Estimates, from a fitted model

For each compound: ML-estimated volume per atom [Å³]; ML-estimated ΔH_f [eV per atom]
Fe₂.₉₂₅Sr₀.₀₈₁Mg₀.₀₆₉Al₁.₉Si₂.₈₅Ge₀.₁₅O₁₂ 9.64, -2.7
ZrRbNO₃F₄ 15.18, -2.4
ZnZr₂Rb₄F₁₄ 16.04, -3.5
ZnRb₄TeH₁₀ 19.18, -0.36
K₀.₉₅Li₀.₀₅Al₂SrF₉ 13.07, -3.9
TlTb₃C 23.4, -0.60
Ni₆Dy₃Ge₂ 15.74, -0.63
Cs10Cd2As2CO11Cl2 25.0, -1.8
ReN₂O₂F₄ 15.00, -1.3
Mo₃Nd₅S₁₆ 21.6, -1.5
Tl2NaNdCl6 28.9, -1.9
Nd₂Se₂O₇ 14.30, -2.4
Cr₃Zn₂Li₆O₁₄ 11.43, -2.0
ReSm₃S₈ 21.2, -1.6
Bi₆FeCl₁₀ 28.5, -0.8
ZnDyRbS₃ 25.4, -1.8
Cu₃Os₄TbO₁₂ 10.66, -1.4
Mo₄Cu₃SrO₁₂ 11.16, -1.9
Cs2DyCuCl6 29.1, -2.2
P2₁/c MoRbIO₃ 22.7, -1.9
CrTa₂O₄ 11.43, -2.5
InFeSb₂ 23.4, -0.06
CaH₆C₆O₂F 10.06, -0.69
KH₅N₂C₆O₆ 10.90, -0.68
Rb₂MgOsC₆N₆ 17.57, -0.30
BaB2Ti14N2 15.65, -0.56
C18H18Cl2F4Tl2Pd 11.97, -0.21
Al₄Sm₂Ge₃Se₇ 24.7, -1.1
AuBe₉LiC₂N₈ 9.50, -0.8
Rb₃As₅O₉ 19.83, -1.6
NiYbS₂ClO₆ 14.88, -1.9
Eu2SiO4Se 14.72, -3.1